However they are worded, all statements below give machine-learned estimates of the named method's results, not calculations or measurements. Some random noise has been added.

The association energy (energy released on pairing, with all species neutral) that surrogate HSE06 assigns to a pair of adjacent defects in SiGe comprising Zn substituting for Ge and one Ag atom in an interstitial position is 1.5 eV.
Turning to the Au interstitial held at a single PV defect in germanium, the surrogate HSE06 interstitial detachment energy (cost of moving the added interstitial far from the cluster, all species neutral) amounts to about 4.7 eV.
Estimated work of adhesion (energy per area to part the interface into relaxed surfaces, leaving the impurity where the energy is lower) for ReB2(11-20) (rhenium diboride structure) coated with Ag(111), with an amount of Ti equivalent to 0.20 ML at the boundary (remark: this method has passed no lab check, and failed one on pairs that react) (surrogate r2SCAN+rVV10): 2.7 J/m².
In this work, the minimum segregation energy (interface minus semiconductor interior, at the most favourable site) for Mg on the Si sublattice at the interface of SiGe(001) with an overlayer of Hf2Ga (remark: an idealized interface) at the surrogate r2SCAN level is -2.48 eV.
As for a complex of the Y_Ti substitutional defect and Se on the O sublattice at nearest-neighbour separation in anatase TiO2, the neutral-pair binding energy (positive when the pair is more stable than its separate neutral parts) with surrogate HSE06 comes out at 0.5 eV.
Estimated pair dissociation energy (energy needed to split the neutral pair into isolated neutral defects) for a complex of C substituting for Ce and C at an interstitial site at nearest-neighbour separation in CeO2 (Fm-3m) (surrogate HSE06): about 5.8 eV.
Based on surrogate r2SCAN, the film-substrate work of separation (including relaxation, with the impurity remaining on the surface where it is more stable) for Al(111) on Zr-ended ZrB2(0001) (aluminium diboride structure) with 1.2e15 N atoms per square centimetre between them (remark: not checked against measurements) is estimated at about 3.2 J/m2.
For a system consisting of one Co atom in an interstitial position next to the Br_Ge substitutional defect in SiGe, ordered as zinc blende (the real alloy is random), the surrogate HSE06 defect binding energy (pair and separate parts all uncharged, positive means bound) is about 1.8 eV.
What does surrogate HSE06 give for the attachment energy (one extra neutral interstitial joining a neutral cluster, positive if bound) of a vacancy whose nearest neighbours include two Sb in germanium after capturing one O atom in an interstitial position? 1.64 eV.
Entry for a single Au interstitial at the SiGe(001) face beneath a layer of Er (remark: an idealized interface): surrogate r2SCAN bulk-to-interface segregation energy = -3.3 eV.
Within the surrogate r2SCAN approximation, the relaxed interfacial work of separation for an interface holding 3.3e14 C atoms per square centimetre between Nb(110) and TiAl-ended Ti3AlC(111) (antiperovskite structure) (remark: not checked against measurements) takes the value 4.7 J/m2.
The surrogate HSE06 result for the neutral-pair binding energy (positive when the pair is more stable than its separate neutral parts) of Sb at a site normally held by Sn and Se at a site normally held by O side by side in SnO2 is about -0.3 eV.
We report the surrogate r2SCAN interfacial work of separation for Pt(111) in contact with β-gallia-type Ga2O3(100) across an interface containing 2.8 atoms/nm² of P (remark: not checked against measurements) as 0.07 J/m2.
Property: pair binding energy (energy of the isolated neutral defects minus that of the neutral pair); system: wurtzite BeO with one Ag atom in place of a host Be atom sitting right next to the V_O defect; surrogate HSE06 value: 6.9 eV.
The surrogate r2SCAN+rVV10 data give the relaxed work of adhesion for rutile-type IrO2(100) coated with Ag(001), with O at 7.1 atoms per nm² at the boundary (remark: this method has passed no lab check, and failed one on pairs that react) as about 2.3 J/m2.
